Values estimated by a neural network for possibly hypothetical materials (not first-principles results):

Q: What does an ML model of the study of a defect (r²SCAN, against HSE06's band edges) give for Clᵢ in HgTiO₃ (mercury titanate) [Pnma] (remark: further charges may be stable)?
A: The defect formation energy (DFE) with EF at the center of the band gap, under defect-favoring growth conditions is 5.00 eV.

Q: What does ML-DFT (r2SCAN) give for LiDy₂Al₂ [Immm] (remark: 4f levels left out)?
A: The predicted bandgap energy is 0.00 eV.

Q: What does ML-r²SCAN+rVV10 give for CrCu3W3S10 [R-3]?
A: The effective mass (holes) is 1.27 m_0.

Q: What does ML-DFT (r2SCAN) give for Hf₂Ir₅Ni₂In [P4/mbm]?
A: The predicted bandgap energy is 0.00 eV.

Q: What does ML-r²SCAN with HSE06 band edges give for Fe on Si's site in Si2ON2 [Cmc21] (remark: further charges may be stable)?
A: The (+1/0) donor level above the valence band is 0.72 eV.

Q: What does ML-DFT (r2SCAN) give for Co₅In₃ [P4/mcc]?
A: The shear modulus is 47.3 GPa.

Q: What does ML-r²SCAN+rVV10 with HSE06 band edges give for the CuAu (101)/Ti-terminated CaTiO₃ (010) (orthorhombic perovskite structure) interface?
A: The barrier height ΦBn is 0.59 eV.

Q: What does ML-r²SCAN with HSE06 band edges give for a LaNi₃ contact on Ge (111) (remark: this method failed a lab check)?
A: The barrier height ΦBn is 0.46 eV.